trigonal ordered Na0.5Li1.5S (P-3m1)
functional: ML-r2SCAN+rVV10 and r2SCAN
electron polaron binding: 92 meV

Zn9Ni3Se12S4 (Pmn21)
functional: ML-PBEsol
Young's modulus: 62 GPa

monoclinic Au8Ge2Te (C2/m)
functional: ML-r²SCAN
states at the Fermi level: 0.308 per eV per atom

monoclinic Ba8CsGa2 (C2/m)
functional: ML-r2SCAN+rVV10
Poisson ratio: 0.257

orthorhombic C4F4IN3 (Cmce)
functional: ML-r2SCAN+rVV10 shifted to the HSE06 gap
Abbe number: 25.7

Co5Ir3B4 (Amm2)
functional: ML-r²SCAN
largest atomic moment: 1.61 μB

rhombohedral Cs3Lu2Br9 (R-3c), at a temperature of 300 K
functional: ML-r2SCAN+rVV10
median free path (heat carriers): 6.8 nm

Sb(0001) on TaC(001) (rock salt structure)
functional: ML-r2SCAN+rVV10
remark: this method failed a lab check
work of adhesion (at most twice the metal's surface energy): 0.60 J/m²

monoclinic Cs2NpI4Cl2 (C2/m)
functional: ML-r2SCAN+rVV10 shifted to the HSE06 gap
onset of direct absorption at 10 per μm: 3.05 eV

tetragonal Sr2AlO3F (P4/nmm)
functional: ML-r²SCAN
universal anisotropy index: 0.77

rhombohedral Li2TaSbO6 (R3)
functional: ML-HSE06
birefringence: 0.012

SmFe4Zn8 (I4/mmm)
functional: ML-r²SCAN
interband ε2 (0.75 eV): 51

hexagonal Y2Co3Ga3B4 (P6/mmm)
functional: ML-r²SCAN
states at Fermi level: 0.265 per eV per atom

trigonal Hf4Mn7Ge (P3m1)
functional: ML-PBEsol
size of the spin polarisation at Fermi level: 5.0 %

orthorhombic La3IrAg (Imma)
functional: ML-r²SCAN
least unscreened plasma energy over polarisations: 2.16 eV

tetragonal MnTi2Pt (I4/mmm)
functional: ML-r²SCAN
permittivity at 633 nm (ε1): 0.1

tetragonal MnRh6In (P4/mmm)
functional: ML-r²SCAN
Poisson ratio: 0.314

monoclinic CuAu4Ge (C2/m)
functional: ML-r²SCAN
least unscreened plasma energy over polarisations: 5.82 eV

monoclinic Fr4AmO5 (C2)
functional: ML-r²SCAN
highest polar longitudinal frequency: 587 cm-1

cubic EuPb3 (Pm-3m)
functional: ML-r²SCAN
interband ε2 (3 eV): 6.60

cubic Fr2LiLaI6 (Fm-3m)
functional: ML-r2SCAN + SOC
r2SCAN gap with the coupling: 3.20 eV

trigonal CaMgNi2Ge2 (P-3m1)
functional: ML-r²SCAN
interband ε2 (3 eV): 7.28

GaIn7 (Fm-3m)
functional: ML-r²SCAN
permittivity at 633 nm (ε2): 16.1

orthorhombic Sr2Al2InSi2As (Fdd2), at a temperature of 300 K
functional: ML-r2SCAN+rVV10
lattice thermal conductivity: 2.34 W/(m K)